Estimated by a model fitted to DFT

With surrogate hybrid DFT (HSE06), we obtain for Lu on Hf's site next to interstitial Fe in monoclinic HfO2 (space group P21/c) a binding energy (positive if they attract) (Lu_Hf(-1) + Fe_i(-1) → Lu_Hf–Fe_i(-2)) of 0.03 eV.